| Crystal | Space group | System | Theory | Remark | Result |
|---|---|---|---|---|---|
| BiCuCo2ZnP3 | P1 | (110) slab | ML-r2SCAN | - | surface energy 0.76 J/m2 |
| orthorhombic BiNbO4(100) with a hexagonal MoC(10-10) overlayer | - | - | ML-r2SCAN+rVV10 with HSE06 band edges | this method failed a lab check | electron barrier 1.39 eV |
| Ti2MnPd4In intermetallic | P4/mmm | - | ML-r2SCAN | - | plasma frequency 3.90 eV |
| manganese iron aluminum sulfide MnFeAlS4 | P4_122 | at 300 kelvin | ML-r2SCAN | - | isotopically pure lattice thermal conductivity 5.5 W/(m K) |
| Zr3Ti2 | C2/c | - | ML-r2SCAN, quasi-harmonic to first order | - | mean linear thermal expansion at 300 K by r2SCAN 7.7 10⁻⁶/K |
| Y0.68Zr0.32O1.66 glass | - | - | ML-r2SCAN+rVV10 | a learned potential made the glass | density 5.25 g/cm³ |
| tetragonal AgAlSe2(101) on a rhombohedral GeTe(11-20) substrate, coincidence cell 2 | - | - | ML-r2SCAN+rVV10 | this method failed a lab check | work of separation 0.48 J/m² |
| EuSbO4 | P2_1/c | - | ML-r2SCAN | - | bulk modulus 153 GPa |